Estimates for ideal, clean interfaces

TiPtGe(110) on Na2Se(110) | ML-predicted r²SCAN+rVV10 | work per unit area to separate the interface into two free surfaces: 1.17 J m⁻²
Cmcm Hf3AlN(001) on I41/amd YSi2(001) | ML-predicted r²SCAN+rVV10 | work per unit area to separate the interface into two free surfaces: 3.03 J m⁻²
P63/mcm Sc5Ge3(10-10) on P63/mmc PtSn(10-10) | ML-predicted r²SCAN+rVV10 | work per unit area to separate the interface into two free surfaces: 2.46 J m⁻²
K3Bi(0001) on CdBr2(0001) | ML-predicted r²SCAN+rVV10 | work per unit area to separate the interface into two free surfaces: 0.29 J m⁻²
VH2(111) on Ba5Nb4O15(0001) | ML-predicted r²SCAN+rVV10 (remark: this method failed a lab check: work of separation) | work per unit area to separate the interface into two free surfaces: 0.47 J m⁻²
TiGa3(101) on NbGa3(001) | ML-predicted r²SCAN+rVV10 | work per unit area to separate the interface into two free surfaces: 2.74 J m⁻²
Ca3Ti2O7(100) on Ga2AsP(100) [zincblende (110)] | ML-predicted r²SCAN+rVV10 | work per unit area to separate the interface into two free surfaces: 0.9 J m⁻²
Pm-3n V3Si(100) on Fm-3m VN(100) | ML-predicted r²SCAN+rVV10 | work per unit area to separate the interface into two free surfaces: 3 J m⁻²
Na2HgO2(001) on CuGaTe2(110) | ML-predicted r²SCAN+rVV10 | work per unit area to separate the interface into two free surfaces: 0.23 J m⁻²
FeSi(110) on HgCdO2(010) | ML-predicted r²SCAN+rVV10 | work per unit area to separate the interface into two free surfaces: 2.7 J m⁻²
Fm-3m Xe(111) on I-42d AgAlTe2(110) | ML-predicted r²SCAN+rVV10 | work per unit area to separate the interface into two free surfaces: 0.17 J m⁻²
Fd-3m LuIr2(110) on Cmcm TiSi2(021) | ML-predicted r²SCAN+rVV10 | work per unit area to separate the interface into two free surfaces: 4.6 J m⁻²
Ta2C(0001) on TiTc(100) | ML-predicted r²SCAN+rVV10 | work per unit area to separate the interface into two free surfaces: 5.62 J m⁻²
Ti2N(110) on ThN(111) | ML-predicted r²SCAN+rVV10 | work per unit area to separate the interface into two free surfaces: 3.04 J m⁻²
NiAl(110) on tetragonal YSi2(001) | ML-predicted r²SCAN+rVV10 | work per unit area to separate the interface into two free surfaces: 2.52 J m⁻²
Fm-3m LaMg3(100) on R3m MoS2(0001) | ML-predicted r²SCAN+rVV10 (remark: this method failed a lab check: work of separation) | work per unit area to separate the interface into two free surfaces: 1.14 J m⁻²